Properties predicted by machine learning for possibly hypothetical materials.

crystal	space group	theory	compression modulus [GPa]
tetragonal TaCa₂SrSi₇	P4/nmm	ML-r2SCAN	74
rhombohedral Fe₃GeSb	R3̄m	ML-r2SCAN	96
hexagonal In₂O	P6₂22	ML-PBEsol	45.6
NaBe2SbS4	Pmn21	ML-r2SCAN	51.0
rhombohedral SnAlSe	R3̄m	ML-r2SCAN	25.2
VTaO4	P21/c	ML-r2SCAN+U+rVV10	237
monoclinic C₅H₄O₄N₂	P2₁	ML-r2SCAN	14.8
hexagonal Tl₂Eu	P6₃/mmc	ML-r2SCAN	37.8